Estimates, from a fitted model

For each compound: ML-estimated characteristic Debye temperature [K]; ML-estimated volume per atom [Å³ per atom]
Sc₄Co [R3̄m] 300 21.2
Ni₀.₉₂Fe₀.₀₈O 590 9.22
Zr₅Ga₃Al 340 19.49
Fe₀.₄₆Ni₀.₅₄ 430 11.48
TaSe [Im3̄m] 250 18.38
YInNi 260 20.2
InAsNi 250 17.03
Li₃YSb₂ 320 21.1